Machine-learning estimates, not calculations

According to ML-predicted r2SCAN+rVV10, the Pt2Si(101) [I4/mmm]/MnIr(112) [P4/mmm] interface has an interfacial work of separation of 3.5 J m⁻².
According to ML-predicted r2SCAN+rVV10, the Co(111) [Fm-3m]/TiO2(110) [P4_2/mnm] interface (remark: this method failed a lab check: work of separation) has an interfacial work of separation of 1.3 J m⁻².
At the ML-predicted r2SCAN+rVV10 level, the VN(100) [Fm-3m]/YbPd(110) [Pm-3m] interface shows an interfacial work of separation of 1.8 J m⁻².
At the ML-predicted r2SCAN+rVV10 level, the Pt2Ge3(100) [Pnma]/Co2FeGa(111) [Fm-3m] interface shows an interfacial work of separation of 4.2 J m⁻².